Estimates, from a fitted model

Columns: ML-estimated formation enthalpy [eV/atom]; ML-estimated atomic volume Ω [Å³ per atom]
Mg3Al2Si2.82Pt0.18O12 | -3.19 9.40
Y2Au17 | -0.31 17.92
Sr2GeO4 | -2.86 15.02
La5Ir2 | -0.58 30.0
CsFe2NiIO7 | -1.38 15.43
Fd-3m Dy2Ir2S7 | -1.31 18.70
P-6m2 Fe7B | -0.09 10.91
tetragonal AlC2 (P42/mnm, tetragonal) | 0.19 10.67
MgH8SeO8 | -1.26 9.48
Al5Rh2 | -0.75 14.92
Tl4CrO5 | -1.20 18.99
TbFe4Si | -0.32 14.38
Er3ZrI9Br4 | -1.58 38.2
MnSiHg2H2O7 | -1.54 11.44
monoclinic potassium aluminum hexahydride (P21/c, monoclinic) | -0.31 15.48
orthorhombic BrTb3O4 (Cmcm, orthorhombic) | -3.68 17.04